Surrogate-model predictions

Formula; Symmetry; System; Theory; Remark; Result
CoLa2O7Se; P-42m; -; ML-r2SCAN+U+rVV10; -; electron effective mass 0.97 m_e
NOClF4; I4cm; -; ML-r2SCAN+rVV10; -; electron effective mass 3.8 m_e
Ca5GeP2; P21/c; (111) surface, from the bulk band edges; ML-DFT-HSE06; -; ionization potential 2.68 eV
C10H15N5O2; P-1; -; ML-r2SCAN+rVV10; -; bulk modulus 14.4 GPa
Au4Hf5; I4/mmm; -; ML-DFT-r2SCAN; -; resistivity at 300 K 33.4 μΩ cm
Ti2CCl2–1L-GaS interface; -; -; ML-r2SCAN+rVV10; -; unrelaxed work of separation 0.23 J/m²
AgAlHg2Te4; I-42m; magnesium on the aluminum site, growth conditions giving the lowest defect formation energy; ML-r2SCAN+rVV10 with HSE06 band edges; further charges may be stable; formation energy with Fermi level in mid gap 0.41 eV
BrCsN3PuSb; Cm; -; ML-r2SCAN+rVV10; without LO-TO splitting; highest zone-center phonon 931 cm-1
Ac2PN3; C2/c; -; ML-r2SCAN+rVV10; -; shear modulus 57 GPa
Zn9Ga6Pt2Au3; P-3m1; (01-14) surface; ML-DFT-r2SCAN; -; work function 4.49 eV
Rb2Ca(SeO4)2·6H2O; P21/c; -; ML-r2SCAN+U; -; electron effective mass 0.60 m_e
fcc Mg; -; dilute Sc impurity; ML-DFT-r2SCAN; -; heat of solution from its element 0.13 eV